These calculated values have been blurred a little, so none is exact

formula, space group, system, theory, remark, result
"zircon, ZrSiO4", -, interstitially diffusing Na [+1], approximate r2SCAN, -, kinetic barrier to long-range diffusion (along [0 0 1]) 0.11 eV
wurtzite ZnO, -, F_O + V_O complex carrying total charge +3, approximate r2SCAN, "The guest and the vacancy have formal charges of one sign, so they may repel, and be kept together only by the definition; The lowest form's or the saddle's largest moves, in the smaller cell and then in HSE06, add up to over 0.8 Å, so HSE06's value is less sure", diffusion barrier (within the (0 0 1) plane) 1.08 eV
"In0.5Ga0.5As, with In and Ga in alternate (001) planes (the real alloy is mostly random)", -, O atom at an interstitial site in the 0 charge state, approximate r2SCAN, -, long-range migration barrier (within the (0 0 1) plane) 1.41 eV
Al2O3, -, "Zr_int in the +2 charge state, θ-phase", approximate HSE06, -, energy barrier for diffusion (excluding formation) (along [0 0 1]) 2.02 eV
C, Fd-3m, "Mg interstitial in the +2 charge state, diamond-cubic", approximate HSE06, -, migration barrier (in all three dimensions) 1.94 eV
ZnSe, -, "vacancy-mediated N_Se (V_Se partner) in the +1 charge state, zinc-blende", approximate r2SCAN, -, long-range migration barrier (in all three dimensions) 2.72 eV
zinc-blende BAs, -, Cu(i) [+1], approximate r2SCAN, -, activation energy for migration (in all three dimensions) 1.61 eV
bulk hexagonal BN, -, "C on interstitial sites with charge 0, unpaired electrons: 2", approximate r2SCAN, -, rate-limiting migration barrier (within the (0 0 1) plane) 0.99 eV
BeO, P63mc, "+3 state of mobile interstitial Ga, wurtzite", approximate HSE06, -, migration barrier (within the (0 0 1) plane) 2.4 eV
GaP, F-43m, "diffusing Be interstitials with charge +2, zinc-blende", approximate HSE06, -, migration enthalpy (in all three dimensions) 1.23 eV
ZrO2, P21/c, "interstitial Pd diffusion, monoclinic, charge +2", approximate HSE06, -, kinetic barrier to long-range diffusion (within the (1 0 0) plane) 4.13 eV
Ta, Im-3m, "vacancy-mediated zinc diffusion, bcc, on Ta's site, paired with a vacancy of Ta", approximate r2SCAN, -, rate-limiting migration barrier (in all three dimensions) 0.91 eV
InGaZnO4, -, "interstitial Mn atoms, q = +2, ordered crystalline, unpaired electrons: 5", approximate r2SCAN, "In r2SCAN a form with the displaced host atom further from the guest, or the host further rearranged, lies up to 0.4 eV below the lowest compact form", migration enthalpy (along [0 1 0]) 0.73 eV
Si3N4, P63/m, "Zn in interstitial configuration in charge state 0, β-phase", approximate r2SCAN, -, migration barrier (along [0 0 1]) 0.22 eV
LaAlO3, R-3c, "substitutional N on the O sublattice diffusing with a O vacancy [+1], rhombohedral", approximate HSE06, -, migration enthalpy (in all three dimensions) 1.11 eV
4H-SiC, -, Se substituting Si and migrating via a Si vacancy in charge state -2, approximate r2SCAN, -, migration barrier (within the (0 0 1) plane) 5.14 eV
CaF2, Fm-3m, "Ar_int(0), fluorite-type", approximate r2SCAN, -, activation energy for migration (in all three dimensions) 1.28 eV
GaSb, F-43m, "interstitial Pt atoms carrying total charge 0, zinc-blende", approximate r2SCAN, -, hopping barrier for long-range diffusion (in all three dimensions) 0.92 eV